However they are worded, all statements below give machine-learned estimates of the named method's results, not calculations or measurements. Some random noise has been added.

Applied to ScGa3 on Si(110) with Hf at an interstitial site at the interface (remark: an idealized interface), ML-r2SCAN gives the dopant segregation energy as -2.59 eV.
At the ML-r2SCAN level, the dopant segregation energy for the Rh/Si(111) interface with Nb at an interstitial site (remark: an idealized interface) is about -2.56 eV.
Checked the ML-r2SCAN dopant segregation energy for the Sn-on-Si substitution at the boundary between Si(001) and a film of Pt (fcc) (remark: an idealized interface) and got about -0.2 eV.
ML-r2SCAN | an extra Cl atom between lattice sites at the interface of Ge(111) with an overlayer of Ta2C (relaxed from COD 8101059) (remark: an idealized interface) | interface segregation energy (lowest-energy interface site minus semiconductor bulk site) | -2.37 eV
Our ML-r2SCAN estimate of the interface segregation energy for the Pd_i defect at the interface of Si(110) with an overlayer of Mg (remark: an idealized interface) is about -2.44 eV.
We report the ML-r2SCAN interfacial segregation energy for an interface between Er3Si5 and Si(110) containing an extra S atom between lattice sites (remark: an idealized interface) as about -6.0 eV.
